# Predictions of a model fitted to DFT for known or invented materials (not simulated directly)

When NbAu4Zn3 in P4/mmm is calculated with ML-r2SCAN, the second-order elastic constant C33 is 162 GPa.
We ran ML-r2SCAN+U and HSE06 on GaBi2NiO6 in R3, #146 and found that its vibrational part of the static dielectric constant is 19.6.